Estimates, from a fitted model

For each compound: ML-estimated band gap [eV]; ML-estimated bulk modulus [GPa]
Mn3Ag2P4S14: 2.41 34
Sn0.03Ge0.97S2: 3.40 21
CsCdCO3F: 4.98 58
Mn2Co3O7: 1.32 170
Ga0.8In0.2As0.35P0.65: 1.96 78
Sr6Fe3Os3Se18S: 0.43 49
Cs3Sb0.7As0.3: 1.16 13
K2Si0.9Ge0.1F6: 9.07 23
I-4 ZnTe4Bi2: 0.39 31
Fe2W3O8: 1.10 150
BaAl2SiS6: 4.05 39
orthorhombic GeSe0.1S0.9 (Pnma, no. 62): 1.55 37
MnC2S2N1.95O0.05: 4.22 21
triclinic RbInIr3O8 (P-1, no. 2): 0.36 130
Al2PdBr8: 2.44 9
monoclinic Ba2GeTe4 (P21/m, no. 11): 1.10 24
K0.9Na0.1F: 10.34 33
Sm(InS2)3: 1.11 71
Sb2PdO6: 1.55 170
GaSb0.36As0.64: 0.85 68
Cd0.85Be0.15Se: 2.04 57
Ag2BGaS4: 3.14 80
trigonal Hf0.95Zr0.05Se2 (P-3m1, no. 164): 1.17 36
TaHoS2O2: 2.19 120
CoNdO2: 1.28 130
SbOsO: 1.11 190
Ca5Au3FO9: 2.45 110
K2CaP2S6: 3.75 23
Fm-3m Ba2AlNbO6: 3.86 160
Ba3Ge2Cl4O5: 5.19 42
Bi1.55Sb0.45Te2S: 0.27 41
BiCuOS0.81Se0.19: 1.01 90